Machine-learning estimates for known or invented materials:

Mg3O5Ru (space group Cmcm, No. 63)
functional: ML-DFT-r2SCAN
E_f: -2.28 eV atom⁻¹